# ML estimates (not calculations)

Calculations on Na4Cr3Ti3V2O16 in P1 with ML-r2SCAN meta-GGA yield a shear modulus μ of 59 GPa. Calculations on Ca8Al2Si14Rh7Au4 in Cmcm with ML-r2SCAN meta-GGA yield a bulk modulus of 109 GPa.